Rough figures, taken from calculations and perturbed at random.

Going by approximate r2SCAN, the vacancy formation energy for vacancy-assisted diffusion of substitutional rhenium on rhodium sites in fcc rhodium metal should be 1.29 eV.
The approximate r2SCAN E_seg (relative to bulk Si0.75Ge0.25) for Pb_Ge or Pb_Si at the Si0.75Ge0.25/Si(001) interface (0.84×10¹⁴ atoms/cm²) (remark: the alloy is an ordered stand-in) is -0.04 eV.
The CBO (top layer relative to the bottom layer) for 1L-MgBr2/1L-WSe2, according to approximate r²SCAN+rVV10 with HSE06 band edges, is about 1.14 eV.
With the approximate HSE06 functional, the binding energy E_b (Fermi energy at the valence band edge, isolated defects minus complex) for a complex of zinc on a lattice site and tellurium on a lattice site in diamond cubic silicon works out to about 1.2 eV.
Going by approximate r²SCAN with HSE06 band edges, the p-type SBH for Y on AlP(001) (remark: this method failed a lab check: a barrier's change between two contacts on one III–V crystal; this method failed a lab check: a barrier's change between two nitrides or other such compounds on Si or Ge) should be about 2.08 eV.
[approximate HSE06 (Ansatz, on a learned potential's structure, coarse mesh)] The E_seg per defect for Cu Σ5(310) GB (form II) + C_i (site 2) is about -0.1 eV.
For the CBO (film relative to the substrate) of Pmc21 AlGaN2(100) [wurtzite (11-20)] on P21/m HfSe3(001), approximate r²SCAN+rVV10 with HSE06 band edges yields 3.03 eV.
If approximate r2SCAN is used for a complex of a substitutional zirconium impurity at the hafnium site and a substitutional scandium impurity at the hafnium site in m-hafnia, the resulting minimum computed energy of the pair at 4.54 Å relative to the pair at its shortest separation (total charge -1) is 0.14 eV.
Turning to Mo2N(101) with a Mo(110) overlayer, the approximate r²SCAN+rVV10 ideal work of separation amounts to 4.6 J/m2.
System: a substitutional boron impurity at the carbon site in 3C-silicon carbide (F-43m, #216); functional: approximate HSE06; (0/−) level relative to the valence band maximum: about 0.9 eV.
Modelling GaSb/In0.0625Ga0.9375As0.3125Sb0.6875 on InAs(001) with approximate HSE06+SOC, one finds that the CBO (second layer relative to the first layer) is about -0.4 eV.
In this work, the E_seg per defect for the Cu Σ9(221) GB + C (interstitial, site 3) at the approximate r²SCAN (VASP, on a learned potential's structure, coarse mesh) level is -0.25 eV.
Applied to a complex of a substitutional phosphorus impurity at the silicon site and a substitutional beryllium impurity at the silicon site in 4H-silicon carbide, approximate HSE06 gives the binding energy E_b (neutral pair from neutral constituents, isolated defects minus complex) as about 3.59 eV.
System: a complex of interstitial copper and a substitutional germanium impurity at the silicon site in quartz (silicon dioxide) (P3221, #154); functional: approximate r2SCAN; (2+/+) level relative to the valence band maximum: about 1.3 eV.
The binding energy E_b (neutral pair from neutral constituents, isolated defects minus complex) for a complex of a silicon-on-nitrogen antisite defect and a substitutional magnesium impurity at the silicon site in β-silicon nitride (P63/m, #176), according to approximate HSE06, is 6.00 eV.
Next is a substitutional carbon impurity at the oxygen site in rutile stannic oxide, where approximate HSE06 puts the metastable (3+/2+) level's depth below the conduction band minimum at about 1.87 eV.
For reference, the approximate r²SCAN (VASP, relaxed, cutoff ev: 400) dopant segregation energy referenced to the bulk for the Si-site C impurity in the amorphous overlayer of Ti0.50(Si,Ge)0.50/Si0.5Ge0.5 contact sample #12 (site #6, neighbors Ti ×4, Ge ×1, Si ×1) is about -0.76 eV.
